Calculated results with some random noise added

compound & symmetry & case & theory & remark & result \\
\hline
monoclinic HfO2 & - & 1NN complex of a single Ta atom replacing Hf with a single N atom replacing O & approximate HSE06 & - & binding energy of the pair in charge state -1 0.22 eV \\
β-Ga2O3 & - & Ge substituting for Ga beside F on the O site & approximate HSE06 & - & pair binding energy (F_O(+1) + Ge_Ga(+1) + 2 e⁻ → F_O–Ge_Ga(0)) 0.07 eV \\
wurtzite AlN & - & lithium on the aluminum site paired with substitutional magnesium on the aluminum sublattice & approximate HSE06 & - & binding energy (attraction positive) for Li_Al(0) + Mg_Al(-1) → Li_Al–Mg_Al(-1) 0.26 eV \\
InGaZnO4 & P2/m & O at an interstitial site with the O interstitial as its nearest neighbour, an ordered alloy & approximate HSE06 & - & pair binding energy (O_i(-2) + O_i(0) → O_i–O_i(-2)) 0.22 eV \\
rhombohedral LaAlO3 & - & Ca-on-La substitution directly beside H at an interstitial site & approximate HSE06 & - & binding energy of the complex formed via Ca_La(-1) + H_i(-1) → Ca_La–H_i(-2) 0.22 eV \\
zinc-blende GaAs & - & Se on As's site next to Si on Ga's site & approximate HSE06 & - & pair binding energy for a Fermi level at the valence band's top -0.48 eV \\
wurtzite GaN & P63mc & arsenic on the nitrogen site next to zinc substituting for gallium & approximate HSE06 & As_N–Zn_Ga can rearrange into a lower defect & fixed-charge binding energy (q = 0) 1.4 eV \\
monoclinic ZrO2 & P21/c & lanthanum atom occupying a zirconium site next to silicon in place of one zirconium atom & approximate HSE06 & - & defect-pair binding energy for La_Zr(-1) + Si_Zr(0) → La_Zr–Si_Zr(-1) 0.76 eV \\
θ-Al2O3 & - & Ga occupying one Al site paired with a vacant Al site at nearest-neighbour distance & approximate HSE06 & - & E_B (neutral) -0.07 eV \\
α-quartz SiO2 & - & substitutional As on the Si sublattice next to interstitial O & approximate HSE06 & the host may rearrange around As_Si–O_i(-3); As_Si–O_i(-3) may not be converged & fixed-charge binding energy for As_Si(-1) + O_i(-2) → As_Si–O_i(-3) -0.91 eV \\
beta-Si3N4 & - & nearest-neighbour configuration of substitutional P on the Si site and Hf at a site normally held by Si & approximate HSE06 & some electrons of Hf_Si(-2) may be the host's own & binding energy for Hf_Si(-2) + P_Si(-1) → Hf_Si–P_Si(-3) 1.17 eV \\
4H-SiC & P63mc & Al on Si's site next to interstitial O & approximate HSE06 & - & energy released by the reaction Al_Si(-1) + O_i(-2) → Al_Si–O_i(-3) -0.41 eV \\
HfSiO4 & I41/amd & V_O-V_Si pair & approximate HSE06 & the host may rearrange around v_O–v_Si(-4); v_O–v_Si(-4) may not be converged; v_O–v_Si can rearrange into a lower defect; v_Si(-4) may not be converged; v_Si can rearrange into a lower defect & binding energy (positive if they attract) (v_O(0) + v_Si(-4) → v_O–v_Si(-4)) -0.3 eV \\
Hf0.5Zr0.5O2 in hafnia's polar orthorhombic form, with Hf and Zr in alternate (001) planes & - & first-neighbour pair formed by substitutional Sc on the Hf site and a single C atom replacing O & approximate HSE06 & the host may rearrange around C_O–Sc_Hf(+5); C_O–Sc_Hf(+5) may not be converged; the host may rearrange around C_O(+6); C_O(+6) may not be converged & pair binding energy at total charge +5 1.19 eV \\
alpha-Ge & - & In-on-Ge substitution directly beside a single Ga atom replacing Ge & approximate HSE06 & - & complex binding energy with E_F at mid-gap -0.57 eV \\
fluorite CaF2 & - & F_i-H_i pair & approximate HSE06 & - & energy gain upon F_i(-1) + H_i(+1) → F_i–H_i(0) 1.45 eV \\